These calculated values have been blurred a little, so none is exact.

The approximate HSE06 number for the migration barrier along [0 0 1] of the yttrium–vacancy pair moving on the hafnium sublattice in HfO2 (Pca21, polar orthorhombic, charge state -5) (remark: The r2SCAN search in the smaller supercell gave a path whose top lies 0.7 eV above this path's highest saddle in that same cell; The guest and the vacancy have formal charges of one sign, so they may repel, and be kept together only by the definition) is about 2.91 eV.
With exchange and correlation described by approximate r2SCAN+rVV10 with HSE06 band edges, the valence-band edge of MgBr2 above that of ScOBr for a vertical ScOBr/MgBr2 heterostructure of monolayers (remark: this method failed a lab check: barrier for holes) is about 0.26 eV.
The transition level ε(2+/+) measured from the VBM for the scandium-vacancy pair (Sc_Ce–V_O) in ceria (CeO2) (Fm-3m), according to approximate HSE06, is 0.90 eV.
Using approximate HSE06 + spin-orbit coupling (Ansatz), we find that the n-SBH change for C substituting for Si on the film side of the interface between Si and amorphous Ti0.50Si0.50 (sample 11, site 1, coordinated by 6 Ti and 2 Si) is -0.1 eV.
Approximate r2SCAN with HSE06 band edges predicts the n-SBH for Ti2AlC on InAlAs2(001) (remark: this method failed a lab check: a barrier's change between two contacts on one III–V crystal; this method failed a lab check: a barrier's change between two nitrides or other such compounds on Si or Ge) to be about 0.94 eV.
